Surrogate-model predictions

Q: What does ML-estimated r2SCAN+rVV10 give for the hexagonal Ru7B3(0001)/cubic ceria(111) interface (remark: this method failed a lab check: work of separation)?
A: The work of separation is 2.19 J/m².

Q: What does ML-estimated r2SCAN+rVV10 give for the cubic scandium trialuminide (100)/cubic LuNiSb(100) interface (remark: this method failed a lab check: work of separation)?
A: The work of separation is 2.52 J/m².

Q: What does ML-estimated r2SCAN+rVV10 give for R-3m NaHF2(01-12) on Cmcm Ca3VN3(010)?
A: The work of separation is 0.71 J/m².

Q: What does ML-estimated r2SCAN+rVV10 give for Co(0001) on GaPO4(01−12) (berlinite structure) (remark: this method failed a lab check: a work of adhesion's change between two substrates)?
A: The work of separation is 1.37 J/m².

Task: estimate the ML-estimated r2SCAN+rVV10 result for the CuAu-type NbIr(101)/full-Heusler Co2FeAl(110) interface.
Answer: work of separation 4.66 J/m²

Q: What does ML-estimated r2SCAN+rVV10 give for the monoclinic Ni3Sn4(001)/orthorhombic copper germanium telluride (010) interface?
A: The work of separation is 0.91 J/m².

Q: What does ML-estimated r2SCAN+rVV10 give for I-42m Cu2ZnSiTe4(110) on I-42d CuAlTe2(110)?
A: The work of separation is 0.73 J/m².

Q: What does ML-estimated r2SCAN+rVV10 give for the orthorhombic Pd3S(110)/tetragonal Pt3Ge(112) interface?
A: The work of separation is 2.95 J/m².

Task: estimate the ML-estimated r2SCAN+rVV10 result for the A15 Nb3Au(110)/cubic tetrairon nitride (100) interface.
Answer: work of separation 4.73 J/m²

Task: estimate the ML-estimated r2SCAN+rVV10 result for the orthorhombic platinum digermanide (110)/titanium dioxide (100) (P4_2/mnm) interface (remark: this method failed a lab check: work of separation).
Answer: work of separation 0.5 J/m²

Q: What does ML-estimated r2SCAN+rVV10 give for the cubic ScPt3(100)/cubic Pd3Sn(111) interface?
A: The work of separation is 3.3 J/m².

Q: What does ML-estimated r2SCAN+rVV10 give for the body-centered cubic sodium(111)/hexagonal molybdenum ditelluride (0001) interface (remark: this method failed a lab check: work of separation)?
A: The work of separation is 0.56 J/m².

Q: What does ML-estimated r2SCAN+rVV10 give for the face-centered cubic palladium(100)/orthorhombic lanthanum lutetium oxide (100) interface (remark: this method failed a lab check: work of separation)?
A: The work of separation is 1.69 J/m².

Q: What does ML-estimated r2SCAN+rVV10 give for the ε-Cu15Si4(110)/rhombohedral aluminum fluoride (10-14) interface (remark: this method failed a lab check: work of separation)?
A: The work of separation is 0.52 J/m².

Q: What does ML-estimated r2SCAN+rVV10 give for the orthorhombic scandium monogermanide (010)/orthorhombic strontium bismuth tantalate (100) interface (remark: this method failed a lab check: work of separation)?
A: The work of separation is 2.36 J/m².

Task: estimate the ML-estimated r2SCAN+rVV10 result for the hexagonal yttrium fluorosulfide (10-10)/cubic calcium selenide (100) interface.
Answer: work of separation 0.37 J/m²

Task: estimate the ML-estimated r2SCAN+rVV10 result for I4/mmm Bi2O2Te(112) on R3m GeTe(11-20).
Answer: work of separation 0.53 J/m²

Q: What does ML-estimated r2SCAN+rVV10 give for R-3m LaCuO2(01-12) on Pm-3m SrTiO3(100)?
A: The work of separation is 1.62 J/m².

Q: What does ML-estimated r2SCAN+rVV10 give for the B1 lanthanum bismuthide (100)/cubic TiW(100) [bcc (100)] interface?
A: The work of separation is 2.38 J/m².

Q: What does ML-estimated r2SCAN+rVV10 give for the tetragonal Th2N2Te(102)/loellingite iron diarsenide (010) interface?
A: The work of separation is 0.84 J/m².

Q: What does ML-estimated r2SCAN+rVV10 give for the monoclinic niobium diarsenide (001)/cubic HfRu(110) interface?
A: The work of separation is 3.59 J/m².

Q: What does ML-estimated r2SCAN+rVV10 give for the cubic LuMg(111)/hexagonal zinc(0001) interface?
A: The work of separation is 2.37 J/m².

Q: What does ML-estimated r2SCAN+rVV10 give for the monoclinic Pt5Se4(001)/cubic BaNbO3(110) interface?
A: The work of separation is 1.02 J/m².

Task: estimate the ML-estimated r2SCAN+rVV10 result for the face-centered cubic actinium(110)/tetragonal BaNb4O6(001) interface.
Answer: work of separation 2.26 J/m²